Q: What does ML-r2SCAN+rVV10 give for Ba2RhCu in R3m?
A: The shear modulus is 7.1 GPa.

Task: estimate the ML-r2SCAN with HSE06 band edges result for O vacancy in Hf3TiO8 in P-43m (in the growth that favours it most) (remark: further charges may be stable).
Answer: formation energy (E_F = E_g/2) -0.84 eV

Q: What does ML-DFT-r2SCAN give for a dilute Bi dopant in copper (Cu) in Fm-3m?
A: The ΔH_sol (elemental solute reference) is 1.93 eV.

Task: estimate the ML-r2SCAN+rVV10 result for amorphous 48.1ZnO–23.5Bi2O3–28.4TiO2 (mol%) (remark: a learned potential made the glass).
Answer: mass density 6.86 g/cm^3